Estimates for ideal, clean interfaces

Calculations on B₁₃C₂(0001) [R3̄m]/KLaTe₂(0001) [R3̄m] with ML-r2SCAN+rVV10 (remark: this method failed a lab check: work of separation) yield a work of separation of 0.4 J/m².
With ML-r2SCAN+rVV10, we obtain for Hf(0001) on Li2O(110) (antifluorite structure) (remark: this method failed a lab check: a work of adhesion's change between two substrates) a work of separation of 1.63 J/m².
Calculations on NdCd(110) [Pm3̄m]/ZrGe₂(021) [Cmcm] with ML-r2SCAN+rVV10 yield a work of separation of 2.13 J/m².
With ML-r2SCAN+rVV10, we obtain for Hf₅Ge₃(101̄0) [P6₃/mcm]/ZnF₂(100) [P4₂/mnm] (remark: this method failed a lab check: work of separation) a work of separation of 2.65 J/m².
With ML-r2SCAN+rVV10, we obtain for ZrS(001) [P4/nmm]/NaCl(100) [Fm3̄m] (remark: this method failed a lab check: work of separation) a work of separation of 0.27 J/m².
With ML-r2SCAN+rVV10, we obtain for NbN(100) [Fm3̄m]/NbIr(101) [P4/mmm] a work of separation of 2.98 J/m².
With ML-r2SCAN+rVV10, we obtain for W(110) [Im3̄m]/Ir(111) [Fm3̄m] a work of separation of 6.46 J/m².
With ML-r2SCAN+rVV10, we obtain for Ti₃O(0001) [P3̄1c]/Cs(111) [Im3̄m] a work of separation of 0.82 J/m².
With ML-r2SCAN+rVV10, we obtain for Sc₂O₃(110) [Ia3̄]/SrZn₂As₂(101̄1) [P3̄m1] a work of separation of 1.03 J/m².
Calculations on Rh(110) [Fm3̄m]/LaGa₂(101̄2) [P6/mmm] with ML-r2SCAN+rVV10 yield a work of separation of 3.98 J/m².
Calculations on TbAs(100) [Fm3̄m]/PrOCl(001) [P4/nmm] with ML-r2SCAN+rVV10 (remark: this method failed a lab check: work of separation) yield a work of separation of 0.74 J/m².
With ML-r2SCAN+rVV10, we obtain for P42/mnm MgF2(100) on Fm-3m BaSe(100) a work of separation of 0.56 J/m².
Calculations on Immm Nb3B4(101) on P63/mmc CuS(0001) with ML-r2SCAN+rVV10 yield a work of separation of 3.48 J/m².
With ML-r2SCAN+rVV10, we obtain for Pnma LaFeO3(100) on Pnma CaZrO3(001) a work of separation of 2.63 J/m².
Calculations on C2/c GdNbO4(110) on Pnma SrCaGe(101) with ML-r2SCAN+rVV10 yield a work of separation of 1.71 J/m².
Calculations on Sn(101) [I4₁/amd]/AuSn₄(001) [Ccce] with ML-r2SCAN+rVV10 yield a work of separation of 0.97 J/m².
With ML-r2SCAN+rVV10, we obtain for P6/mmm LaZn5(0001) on F-43m GaP(110) (remark: this method failed a lab check: work of separation) a work of separation of 1.56 J/m².
With ML-r2SCAN+rVV10, we obtain for K(110) deposited on quartz-structured SiO₂(0001) (remark: this method failed a lab check: a work of adhesion's change between two substrates) a work of separation of 0.43 J/m².
Calculations on NdGa₂(0001) [P6/mmm]/TiN(100) [Fm3̄m] with ML-r2SCAN+rVV10 yield a work of separation of 1.64 J/m².
With ML-r2SCAN+rVV10, we obtain for ZrAl₃(001) [I4/mmm]/ZnS(100) [F4̄3m] (remark: this method failed a lab check: work of separation) a work of separation of 1.77 J/m².
With ML-r2SCAN+rVV10, we obtain for V₂O₅(001) [P2₁/m]/Nd₂O₂Se(0001) [P3̄m1] a work of separation of 0.89 J/m².
With ML-r2SCAN+rVV10, we obtain for NiSi₂(111) [Fm3̄m]/DyNiSb(100) [F4̄3m] (remark: this method failed a lab check: work of separation) a work of separation of 2.2 J/m².
Calculations on Cu(111) deposited on Ti-terminated Ti₅Si₃(0001) with ML-r2SCAN+rVV10 (remark: this method has passed no lab check, and failed one on pairs that react) yield a work of separation of 2.93 J/m².
With ML-r2SCAN+rVV10, we obtain for TaN(100) [Fm3̄m]/TiH₂(101) [I4/mmm] a work of separation of 2.2 J/m².
With ML-r2SCAN+rVV10, we obtain for Pnma SnSe(100) on C2/m Ga4GeO8(001) a work of separation of 0.52 J/m².
With ML-r2SCAN+rVV10, we obtain for R-3c Al2O3(01-12) on Pnma Ca2Si(001) a work of separation of 1.15 J/m².
Calculations on Ti(0001) [P6₃/mmc]/K₂Pt(111) [Fm3̄m] with ML-r2SCAN+rVV10 (remark: this method failed a lab check: work of separation) yield a work of separation of 2.15 J/m².
With ML-r2SCAN+rVV10, we obtain for P63/mmc La(0001) on P63/mmc RhTe(10-10) a work of separation of 2.68 J/m².
With ML-r2SCAN+rVV10, we obtain for Fm-3m YH2(111) on Cmcm HfGe2(010) a work of separation of 2.24 J/m².
Calculations on FePt(100) [P4/mmm]/Ta₂AlC(0001) [P6₃/mmc] with ML-r2SCAN+rVV10 yield a work of separation of 5.45 J/m².
Calculations on Sn(101) [I4₁/amd]/NbC(100) [Fm3̄m] with ML-r2SCAN+rVV10 yield a work of separation of 1.11 J/m².
With ML-r2SCAN+rVV10, we obtain for Ni(001) deposited on Mo-terminated SrMoO₃(001) (remark: this method has passed no lab check, and failed one on pairs that react) a work of separation of 2.75 J/m².